Approximate values: calculated results with some random noise added.

With approximate HSE06, the charge-state transition level (2+/0) referenced to the VBM for the (Cl(O)–Si(Al)) defect complex in corundum (Al2O3) is about 6.05 eV.
Approximate r2SCAN puts the charge-state transition level (0/2-) referenced to the VBM for the (Sr(La)–H(i)) defect complex in rhombohedral LaAlO3 (R-3c, rhombohedral) at about 3.68 eV.
Note on Y on Ge's site next to a vacancy of O in α-quartz GeO2 (P3121) (remark: the host may rearrange around Y_Ge–v_O(-1)): charge-state transition level (+/-) referenced to the VBM with approximate PBE0 is about 4.7 eV.
Our approximate r2SCAN estimate of the charge-state transition level (-/2-) referenced to the VBM for F on O's site next to Sr on Hf's site in monoclinic HfO2 (P21/c) (remark: at or just beyond a band edge in HSE06) is about 5.17 eV.
The charge-state transition level (+/0) referenced to the VBM that approximate PBE0 assigns to Mg on Si's site next to O on N's site in beta-Si3N4 (P63/m) is about 0.6 eV.
Q: What is the approximate r2SCAN charge-state transition level (2+/0) referenced to the VBM for the (C(O)–Vac(O)) defect complex in ordered Hf0.5Zr0.5O2 (Pc, monoclinic, ordered alloy phase)? A: about 2.32 eV.
For As on Si's site next to P on Si's site in 4H-SiC (P63mc), the charge-state transition level (2+/0) referenced to the VBM at the approximate HSE06 level of theory is about 2.5 eV.
The approximate HSE06 charge-state transition level (2-/3-) referenced to the VBM for the (Hf(Y)–Vac(O)) defect complex in cubic Y2O3 (Ia-3, cubic) (remark: at or just beyond a band edge in HSE06) is 5.6 eV.
With exchange and correlation described by approximate HSE06, the charge-state transition level (5+/3+) referenced to the VBM for the (C(O)–F(O)) defect complex in bixbyite In2O3 (remark: the host may rearrange around C_O–F_O(+5); C_O–F_O(+5) may not be converged) is 2.0 eV.
The short answer is that the approximate r2SCAN charge-state transition level (2+/+) referenced to the VBM for Ca on Y's site next to N on O's site in cubic Y2O3 (Ia-3) is 1.23 eV.
For the (Sn(Hf)–F(i)) defect complex in monoclinic HfO2 (remark: Sn_Hf–F_i(+1) can rearrange into a lower defect; Sn_Hf–F_i(+1) is lower with its parts further apart; Sn_Hf–F_i can rearrange into a lower defect), we find the approximate PBE0 charge-state transition level (+/0) referenced to the VBM to be 1.2 eV.
